Neural-network predictions (not calculations)

formula & space group & theory & remark & result \\
\hline
fcc Cu (110)/rock-salt LiI (100) interface & - & ML-r2SCAN+rVV10 & - & interface dipole 1.01 eV \\
Fr$_{2}$SiF$_{6}$ & Fm$\bar{3}$m & ML-HSE06 & - & refractive index 1.422 \\
Ta2VTe2S4 & R3m & ML-r2SCAN+rVV10 & - & log moment slope with log volume 0.64 \\
Sc$_{5}$Mg$_{4}$ & I4/mmm & ML-r²SCAN & probably metallic, and in good metals electrons carry most of the heat & minimum lattice thermal conductivity 0.829 W/(m K) \\